{"compound": "CaMgC2O6 (10-14)/AlGaN2 (100) [wurtzite (11-20)] heterojunction", "method": "ML-r²SCAN+rVV10 with HSE06 band edges", "valence band offset (CaMgC2O6 relative to AlGaN2) [eV]": -1.99}
{"compound": "hexagonal MoTe2 (0001)/cubic PbTiO3 (110) heterojunction", "method": "ML-r²SCAN+rVV10 with HSE06 band edges", "valence band offset (MoTe2 relative to PbTiO3) [eV]": 1.12}